Approximate values from a learned model (not first-principles results)

Q: What does ML-r2SCAN+U give for monoclinic CoWO7Se (space group P21/c, #14)?
A: The crystallographic density D$_x$ is 5.71 g/cc.

Task: estimate the ML-r2SCAN+rVV10 result for Hf3Si2 (space group P4/mbm).
Answer: crystallographic density D$_x$ 11.0 g/cc

Task: estimate the ML-r2SCAN result for Ti$_2$WB$_2$ (space group P4/mbm).
Answer: crystallographic density D$_x$ 8.80 g/cc

Task: estimate the ML-r2SCAN+U+rVV10 result for Fe$_2$Mo$_2$S$_2$O$_{13}$ (space group P1).
Answer: crystallographic density D$_x$ 4.00 g/cc